Surrogate-model predictions

## Ca (110) with a Pd (110) overlayer
ML-r²SCAN+rVV10 results
work of separation: 3.73 J/m²